Surrogate-model predictions

Calculations on a fluorine interstitial defect neighboring yttrium at the silicon position in low quartz (SiO$_{2}$) with estimated HSE yield an E$_{b}$ (energy released on pairing) for Y$_{Si}$′ + F$_{i}^{×}$ → (Y$_{Si}$–F$_{i}$)′ of 1.34 eV.